Calculated results with some random noise added

Crystal	Space group	System	Theory	Remark	Result
diamond-cubic Ge	Fd-3m	Al on Ge's site next to B on Ge's site	approximate HSE06 hybrid DFT	-	pairing energy for EF at the CBM (isolated defects minus complex) -0.56 eV
ordered Hf₀.₅Zr₀.₅O₂	#7	F_O–Sr_Hf complex, ordered mixed crystal	approximate HSE06 hybrid DFT	-	pairing energy for F_O⁻ + Sr_Hf²⁻ → (F_O–Sr_Hf)³⁻ (isolated defects minus complex) -0.3 eV
gallium(III) nitride (GaN)	-	Sn_Ga–Sn_Ga complex	approximate HSE06 hybrid DFT	-	pairing energy for Sn_Ga⁺ + Sn_Ga⁺ + e⁻ → (Sn_Ga–Sn_Ga)⁺ (isolated defects minus complex) -0.19 eV
m-hafnia	-	S_O–V_O complex	approximate HSE06 hybrid DFT	a level of S_O–v_O may be missing	pairing energy for neutral defects (isolated defects minus complex) -0.02 eV
aluminum nitride (AlN)	-	Ge_Al–S_N complex	approximate HSE06 hybrid DFT	-	pairing energy for Ge_Al⁻ + S_N⁰ + e⁻ → (Ge_Al–S_N)²⁻ (isolated defects minus complex) 1.34 eV
h-BN	P63/mmc	Al on B's site next to N on B's site	approximate HSE06 hybrid DFT	some electrons of Al_B–N_B(-2) may be the host's own; the host may rearrange around Al_B–N_B(-2); some electrons of Al_B(-2) may be the host's own	pairing energy for Al_B²⁻ + N_B⁰ → (Al_B–N_B)²⁻ (isolated defects minus complex) 0.26 eV
CuAu-I ordered In₀.₅Ga₀.₅As	-	Te_As–Hᵢ complex, ordered mixed crystal	approximate HSE06 hybrid DFT	the host may rearrange around Te_As–H_i(0)	pairing energy for Te_As⁺ + Hᵢ⁺ + 2 e⁻ → (Te_As–Hᵢ)⁰ (isolated defects minus complex) 0.22 eV
α-quartz silicon dioxide	-	B_Si–Naᵢ complex	approximate HSE06 hybrid DFT	-	pairing energy for B_Si⁰ + Naᵢ⁺ → (B_Si–Naᵢ)⁺ (isolated defects minus complex) 0.42 eV
beta-Si3N4	P63/m	P on Si's site next to a vacancy of Si	approximate HSE06 hybrid DFT	the host may rearrange around P_Si–v_Si(-2); P_Si–v_Si can rearrange into a lower defect; v_Si can rearrange into a lower defect	pairing energy for P_Si⁺ + V_Si³⁻ → (P_Si–V_Si)²⁻ (isolated defects minus complex) 2.26 eV
silicon (Si)	-	B_Si–Fᵢ complex	approximate HSE06 hybrid DFT	-	pairing energy for B_Si⁻ + Fᵢ⁺ → (B_Si–Fᵢ)⁰ (isolated defects minus complex) 0.75 eV
A-type lanthana	-	Hf_La–Hf_La complex	approximate HSE06 hybrid DFT	-	pairing energy for Hf_La⁺ + Hf_La⁺ → (Hf_La–Hf_La)²⁺ (isolated defects minus complex) 0.16 eV
InGaZnO4	P2/m	Al on Zn's site next to Ga on Zn's site, an ordered alloy	approximate HSE06 hybrid DFT	-	pairing energy for neutral defects (isolated defects minus complex) -0.25 eV
alpha-aluminum oxide	-	C_O–Cl_O complex	approximate HSE06 hybrid DFT	-	pairing energy for EF at midgap (isolated defects minus complex) 0.49 eV
hafnium orthosilicate (HfSiO₄)	#141	Si_Hf–Ti_Hf complex	approximate HSE06 hybrid DFT	-	pairing energy for Si_Hf⁰ + Ti_Hf⁰ → (Si_Hf–Ti_Hf)⁰ (isolated defects minus complex) 0.23 eV
monoclinic zirconium dioxide	-	Sc_Zr–Ti_Zr complex	approximate HSE06 hybrid DFT	-	pairing energy for Sc_Zr⁻ + Ti_Zr⁰ → (Sc_Zr–Ti_Zr)⁻ (isolated defects minus complex) -0.05 eV
MgO	Fm-3m	N on O's site next to a vacancy of Mg	approximate HSE06 hybrid DFT	N_O–v_Mg can rearrange into a lower defect	pairing energy for N_O⁺ + V_Mg⁰ → (N_O–V_Mg)⁺ (isolated defects minus complex) 3.67 eV